Estimated by a model fitted to DFT

{"formula": "Cmcm YGe3(010) on P41212 TeO2(100)", "xc": "estimated r²SCAN+rVV10", "remark": "this method failed a lab check: work of separation", "W_sep [J/m^2]": 3.52}
{"formula": "PtTe2(0001) (P-3m1)/Zr3Al3C5(0001) (P6_3/mmc)", "xc": "estimated r²SCAN+rVV10", "W_sep [J/m^2]": 1.44}
{"formula": "MgO(100) (Fm-3m)/KDyS2(10-14) (R-3m)", "xc": "estimated r²SCAN+rVV10", "W_sep [J/m^2]": 0.55}
{"formula": "Ti2AlC(0001) (P6_3/mmc)/PdSi(101) (Pnma)", "xc": "estimated r²SCAN+rVV10", "W_sep [J/m^2]": 4.02}
{"formula": "Ti(10-10) (P6_3/mmc)/Ti3AlN(110) (Pm-3m)", "xc": "estimated r²SCAN+rVV10", "W_sep [J/m^2]": 4.28}
{"formula": "YSi(001) (Cmcm)/MoS2(0001) (P6_3/mmc)", "xc": "estimated r²SCAN+rVV10", "remark": "this method failed a lab check: work of separation", "W_sep [J/m^2]": 0.91}
{"formula": "CaGeN2(001) (I-42d)/Sb2Se3(100) (Pnma)", "xc": "estimated r²SCAN+rVV10", "W_sep [J/m^2]": 0.92}
{"formula": "Pd4S(100) (P-42_1c)/Sr2Sn(100) (Pnma)", "xc": "estimated r²SCAN+rVV10", "remark": "this method failed a lab check: work of separation", "W_sep [J/m^2]": 2.54}
{"formula": "PtTe2(0001) (P-3m1)/RbDyO2(0001) (R-3m)", "xc": "estimated r²SCAN+rVV10", "remark": "this method failed a lab check: work of separation", "W_sep [J/m^2]": 0.29}
{"formula": "Ru2Si(010) (Pnma)/SiC2N4(110) (Pn-3m)", "xc": "estimated r²SCAN+rVV10", "remark": "this method failed a lab check: work of separation", "W_sep [J/m^2]": 0.85}
{"formula": "Co(10-10) (P6_3/mmc)/LaSe(100) (Fm-3m)", "xc": "estimated r²SCAN+rVV10", "W_sep [J/m^2]": 2.15}
{"formula": "Fm-3m KF(100) on I-42m NiSi3P4(100)", "xc": "estimated r²SCAN+rVV10", "W_sep [J/m^2]": 0.21}
{"formula": "Pnma ZrGe(010) on Ibam Ba2ZnSb2(010)", "xc": "estimated r²SCAN+rVV10", "remark": "this method failed a lab check: work of separation", "W_sep [J/m^2]": 0.9}
{"formula": "Pm-3m HfIr3(111) on P-3m1 Ba5Ta4O15(0001)", "xc": "estimated r²SCAN+rVV10", "remark": "this method failed a lab check: work of separation", "W_sep [J/m^2]": 1.29}
{"formula": "TaO2(100) (P4_2/mnm)/ZnGeO3(0001) (R-3)", "xc": "estimated r²SCAN+rVV10", "remark": "this method failed a lab check: work of separation", "W_sep [J/m^2]": 0.58}
{"formula": "TiRu(110) (Pm-3m)/Pb(111) (Fm-3m)", "xc": "estimated r²SCAN+rVV10", "W_sep [J/m^2]": 2.43}